Approximate values: calculated results with some random noise added.

When a pair made of magnesium-site gallium and magnesium-site gallium (Ga_Mg–Ga_Mg) in rock salt magnesium oxide is treated with approximate PBE0, the complex binding energy for Ga_Mg⁻¹ + Ga_Mg⁻¹ -> (Ga_Mg-Ga_Mg)⁻² (positive if bound) is 0.03 eV.
The energy change on moving the impurity from the main interface site to the Ge site in the bulk of Si₀.₇₅Ge₀.₂₅ that approximate r2SCAN meta-GGA assigns to Pb substituting for Ge or Si at the Si/Si₀.₇₅Ge₀.₂₅(001) interface (areal density 1.66 × 10¹⁴ cm⁻²) (remark: the alloy is an ordered stand-in) is about 0.01 eV.
Q: What is the approximate HSE06 hybrid DFT (-1 0 2) in-plane migration barrier for interstitial tin diffusion in monoclinic hafnium oxide (No. 14, q=+4)? A: about 2.89 eV.
Here the segregation energy from bulk Ge for Li_i at the Ge/Si(110) heterointerface (areal density 1.59 × 10¹⁴ cm⁻²) is given by approximate r2SCAN meta-GGA as about 0.08 eV.
Based on approximate HSE06 hybrid DFT, the complex binding energy for S_N⁺¹ + V_N⁰ -> (S_N-V_N)⁺¹ (positive if bound) for S on N's site next to a vacancy of N in wurtzite AlN (P63mc) is estimated at 0.44 eV.
